Estimates, from a fitted model

# ML-estimated band gap [electron-volts]; ML-estimated polycrystalline bulk modulus [GPa]; ML-estimated thermal conductivity [W/(m K)]
Eu(YO2)2 is 2.7 130 2.92
CsNdCdSe3 is 2.5 24 0.79
ZrLi2BaTe4 (I-42m, No. 121) is 1.5 26 1.10
LiSc0.4In0.6Te2 is 1.4 27 1.23
Ba2As1.4Sc0.6O5 is 3.8 70 1.40
Sr2Mg2Sb2O is 1.2 51 1.69
In2ZnCaSi2As6 is 1.3 62 1.77
Sn0.98Sb0.02Te is 0.26 38 3.47
VZn2YO6 is 2.9 120 2.58
Ba2SeO (Fm-3m, No. 225) is 3.2 48 2.21
RbTiAs0.06P0.94O5 is 3.3 90 2.17
Mg2EuN2 is 1.5 100 8.7
Sr2H8SiS8 is 4.0 25 1.01
Ni2NF is 2.4 160 17.9
Ag2SrGeSe4 is 1.4 41 0.51
EuCeMoS3 is 1.0 72 1.45
Sc2Te0.18Se2.82O9 (P63/m) is 4.6 24 1.97
As2Se2.97Te0.03 is 1.8 18 1.12
Al0.94In0.06N is 5.3 200 26.8
Ba0.9Sr0.1BiClO2 is 3.6 41 1.15
SnRb2GeBr6 is 2.1 15 0.435
Cd0.25Ca0.75H2O2 is 5.4 43 3.80
Nd0.1Sm1.9O3 is 4.9 140 2.48
GaBa3ClO4 is 4.7 69 1.54